compound, space group, functional, bulk modulus K [GPa]
Cu3Ta7O19, P63, ML-r²SCAN, 202
Sc2CrFeC4, "I4_1/a, No. 88", ML-r²SCAN, 191